At the ML-r2SCAN level, BePd in contact with InP (001) shows an interfacial energy γ of 0.76 J/m^2.
At the ML-r2SCAN level, the (211) surface of MnAl2Fe5B4 in P4/mbm shows a specific surface energy of 2.41 J/m^2.
At the ML-r2SCAN with HSE06's shift level, amorphous Bi-As-Se (31 at.% As and 25 at.% Se, balance Bi) (remark: a learned potential made the glass; this method failed a lab check) shows an estimated Tauc gap of 0.77 eV.
According to ML-r2SCAN+rVV10 with HSE06 band edges, TmAu (110) [Pm-3m]/CuAlO2 (01-12) [R-3m] (remark: this method failed a lab check; 4f levels left out) has an n-SBH of 1.14 eV.
At the ML-r2SCAN+rVV10 level, Bi3Zn11Ge4Sb2Te10 in P2/m shows a formation enthalpy of -0.27 eV per atom.
At the ML-HSE06 level, ZnSrH2O2F2 in P-1 shows an estimated band gap Eg of 5.76 eV.
At the ML-r2SCAN level, GaAg on amorphous ZrO2 (remark: a learned potential made the glass) shows an ideal work of separation with unrelaxed surfaces of 0.64 J/m^2.
At the ML-PBEsol level, Ta3C2 in Pnma shows a shear modulus G of 166 GPa.
According to ML-r2SCAN, ScVSi in Pnma has an ωp of 1.49 eV.
According to ML-r2SCAN with hybrid band edges, a 4H-SiC channel with an amorphous Be0.6Mg0.4O0.73N0.18 dielectric (remark: a learned potential made the glass; this method failed a lab check) has a conduction band offset (Be0.6Mg0.4O0.73N0.18 relative to 4H-SiC) of 0.62 eV.
According to ML-r2SCAN with HSE06 band edges, an interstitial H atom (H_i) in zinc metasilicate in R3c (remark: further charges may be stable) has a (+/0) charge transition level above the VBM of 4.87 eV.
According to ML-r2SCAN, amorphous S-Si (28 at.% Si, balance S) (remark: a learned potential made the glass) has a static dielectric constant of 4.57.
According to ML-r2SCAN, crystalline ReZr on amorphous HfO2 with 4.5 O/nm² between them (remark: a learned potential made the glass) has an ideal work of separation with unrelaxed surfaces of 3.82 J/m^2.
According to ML-r2SCAN, Ta7Rh24Pt9 in P-6m2 has an estimated band gap Eg of 0.00 eV.
According to ML-r2SCAN+U and HSE06, WCoLaRbO6 in P21 has a high-frequency dielectric constant of 4.24.
At the ML-r2SCAN level, crystalline AgRu on amorphous Al2O3 with 4.5 O/nm² between them (remark: a learned potential made the glass; this method failed a lab check) shows a metal gate effective work function of 5.53 eV.
According to ML-r2SCAN with HSE06 band edges, ErAu in contact with AlGaN2 (10-10) (remark: this method failed a lab check; 4f levels left out) has an n-SBH of 1.66 eV.
At the ML-r2SCAN level, Mg2Ag2SeO6 in Pmn21 shows a CBM effective mass of 0.44 mₑ.
At the ML-r2SCAN on a learned potential's paths level, interstitial Se diffusion in Be7CdSe8 in F-43m (path: the easiest) shows a migration barrier Em of 0.26 eV.
At the ML-r2SCAN level, HfZnN in P4/nmm shows a bulk modulus B0 of 162 GPa.
At the ML-r2SCAN level, BiAuLi2 in Cmcm shows an optical dielectric constant calculated with r2SCAN of 21.4.
According to ML-r2SCAN, LiNaSb2H4O8 in Pna21 has a CBM effective mass of 0.48 mₑ.
At the ML-r2SCAN level, amorphous SiSrON (30.4 at.% Si, 5.8 at.% Sr, 58 at.% O and 5.7 at.% N) (remark: a learned potential made the glass) shows an estimated band gap including tail states of 3.79 eV.
According to ML-HSE06+SOC, the junction between Al0.75Ga0.25As0.5625Sb0.4375 and InGaAs (In content 68.75%), strained to InP (001) (remark: this method failed a lab check) has a CBO (In0.6875Ga0.3125As relative to Al0.75Ga0.25As0.5625Sb0.4375) of -1.07 eV.